Estimates for ideal, clean interfaces

Formula & Functional & Work of separation [J/m²] \\
\hline
Cmce LaOS(110) on P-3m1 Sm2O2S(01-11) & ML-estimated r2SCAN+rVV10 & 0.82 \\
Pm-3m SmRh(100) on Pm-3m Po(100) & ML-estimated r2SCAN+rVV10 & 2.27 \\
Fm-3m CoSi2(110) on Pm-3m MgPd(100) & ML-estimated r2SCAN+rVV10 & 3.34 \\
MgTe(10-10) [P63mc] on top of CdSe(11-20) [P63mc] & ML-estimated r2SCAN+rVV10 & 0.43 \\